Machine-learning estimates, not calculations

Se migration by the vacancy mechanism in InP (F-43m) (zinc-blende, on P's site, paired with a vacancy of P, charge -2) was studied in ML-predicted HSE06 hybrid DFT, where its migration barrier equals 2.45 eV.